# Values estimated by a neural network for possibly hypothetical materials

Q: What does ML-DFT-r2SCAN give for the (100) surface plane of tetragonal AlTi$_{4}$W$_{5}$ (space group P4/m, tetragonal)?
A: The E$_{ads}$ of NH$_{3}$ (r2SCAN) is -1.22 eV.

Q: What does an ML model of the study of adsorption in HSE06 (starting from r²SCAN's structures) give for the (001) surface plane of tetragonal MoNV (space group P4/nmm, tetragonal)?
A: The E$_{ads}$(H) from HSE06 is -0.12 eV.

Q: What does an ML model of the study of adsorption in HSE06+D4 (starting from r²SCAN's structures) give for the (101) surface of Hf5Si3 (space group I4/mcm)?
A: The H adsorption energy (HSE06+D4) is -1.45 eV.

Q: What does an ML model of the study of adsorption in HSE06 (starting from r²SCAN's structures) give for the (141) surface plane of orthorhombic Ag$_{6}$Mg$_{5}$Zn (space group Immm, orthorhombic)?
A: The E$_{ads}$(N) from HSE06 is 0.82 eV.

Task: estimate the ML-BEEF-vdW, on RPBE's structures result for the (331) surface plane of cubic CoFeHfSc (space group F-43m, cubic).
Answer: E$_{ads}$ of OOH (BEEF-vdW) 1.53 eV

Task: estimate the ML-RPBE result for the (110) surface plane of cubic MgPd$_{2}$Sn (space group Fm-3m, cubic).
Answer: hydrogen adsorption energy calculated with the RPBE functional -0.13 eV

Task: estimate the ML model of the study of adsorption in HSE06+D4 (starting from r²SCAN's structures) result for the (0001) surface plane of rhombohedral Cr$_{5}$Pd$_{2}$ (space group R-3m, rhombohedral).
Answer: H adsorption energy (HSE06+D4) -0.40 eV

Q: What does ML-DFT-r2SCAN give for the (001) surface plane of triclinic C$_{14}$H$_{19}$NO$_{4}$ (space group P-1, triclinic)?
A: The E$_{ads}$ of NH$_{3}$ (r2SCAN) is -0.69 eV.

Q: What does ML-BEEF-vdW, on RPBE's structures give for the (112) surface plane of tetragonal In$_{2}$Ir$_{2}$La (space group P4/nmm, tetragonal)?
A: The O adsorption energy (BEEF-vdW) is -0.51 eV.

Task: estimate the ML model of the study of adsorption in HSE06+D4 (starting from r²SCAN's structures) result for the (21-31) surface plane of hexagonal C$_{8}$In$_{4}$Lu$_{4}$Mg$_{2}$Mo$_{6}$Nb$_{3}$ (space group P-62m, hexagonal).
Answer: C adsorption energy (HSE06+D4) 1.96 eV

Task: estimate the ML model of the study of adsorption in HSE06 (starting from r²SCAN's structures) result for the (0001) surface plane of rhombohedral GaLa$_{2}$Y$_{3}$ (space group R-3m, rhombohedral).
Answer: energy of adsorption of CO from the Heyd–Scuseria–Ernzerhof (HSE06) functional -2.74 eV

Task: estimate the ML model of the study of adsorption in HSE06 (starting from r²SCAN's structures) result for the (0001) surface plane of rhombohedral ordered Sr$_{2}$Sn$_{0.5}$Ge$_{0.5}$ (space group R-3m, rhombohedral).
Answer: E$_{ads}$(S) from HSE06 -1.77 eV

Task: estimate the ML model of the study of adsorption in HSE06 (starting from r²SCAN's structures) result for the (001) surface plane of tetragonal C$_{2}$MnTi (space group P4/mmm, tetragonal).
Answer: E$_{ads}$(O) from HSE06 0.75 eV

Q: What does ML-RPBE give for the (001) surface plane of tetragonal Au$_{5}$SiSr (space group P4/mmm, tetragonal)?
A: The hydrogen adsorption energy calculated with the RPBE functional is 0.10 eV.

Q: What does ML-RPBE give for the (111) surface plane of orthorhombic CuFe$_{2}$Pd$_{2}$ (space group Pmm2, orthorhombic)?
A: The CO adsorption energy (RPBE) is -1.06 eV.

Q: What does an ML model of the study of adsorption in HSE06 (starting from r²SCAN's structures) give for the (31-3) surface plane of monoclinic HN$_{2}$Zr$_{4}$ (space group C2/m, monoclinic)?
A: The E$_{ads}$(N) from HSE06 is -3.30 eV.

Q: What does an ML model of the study of adsorption in HSE06+D4 (starting from r²SCAN's structures) give for the (121) surface plane of monoclinic AgKNaO$_{2}$Rb (space group P2/c, monoclinic)?
A: The energy of adsorption of CO from the D4-corrected HSE06 hybrid functional is -1.22 eV.

Q: What does ML-DFT-r2SCAN give for the (20-1) surface of La3Mg22Al11Rh2 (space group Cm)?
A: The E$_{ads}$ of OH (r2SCAN) is -2.06 eV.

Q: What does an ML model of the study of adsorption in HSE06+D4 (starting from r²SCAN's structures) give for the (100) surface of AlTiNbO6 (space group Cmmm)?
A: The N adsorption energy (HSE06+D4) is 2.54 eV.

Task: estimate the ML-RPBE result for the (101) surface plane of tetragonal AuPt (space group P4/mmm, tetragonal).
Answer: hydrogen adsorption energy calculated with the RPBE functional -0.27 eV

Q: What does ML-RPBE give for the (01-12) surface of Mg6Ga13BiPt2 (space group R-3m)?
A: The hydrogen adsorption energy calculated with the RPBE functional is 0.04 eV.

Task: estimate the ML-RPBE result for the (10-11) surface of ZrCo2 (space group P6/mmm).
Answer: hydrogen adsorption energy calculated with the RPBE functional -0.69 eV

Q: What does ML-RPBE give for the (11-2) surface plane of monoclinic Au$_{11}$GaSr (space group C2/m, monoclinic)?
A: The hydrogen adsorption energy calculated with the RPBE functional is 0.05 eV.

Q: What does an ML model of the study of adsorption in HSE06+D4 (starting from r²SCAN's structures) give for the (01-14) surface plane of trigonal BaMnO$_{2}$ (space group P3$_{1}$21, trigonal)?
A: The H adsorption energy (HSE06+D4) is -0.67 eV.